Surrogate-model predictions

wurtzite AlN [P63mc], Al interstitial in the first coordination shell of Y at a site normally held by Al
functional: estimated HSE06
binding energy with pair and constituents neutral: 0.74 eV

α-Al2O3 [R-3c], Li on Al's site next to a vacancy of O
functional: ML-HSE06
binding energy with the Fermi level at mid-gap: 2.03 eV

wurtzite ZnO [P63mc], nearest-neighbor pair of a Na_i interstitial and substitutional fluorine on the oxygen sublattice
functional: ML-estimated HSE06
charge-neutral pair binding energy: -0.53 eV

β-Ga2O3, carbon at an oxygen site paired with a Cl_i interstitial
functional: estimated HSE06
binding energy (positive if they attract) (C_O(+4) + Cl_i(+1) → C_O–Cl_i(+5)): -0.6 eV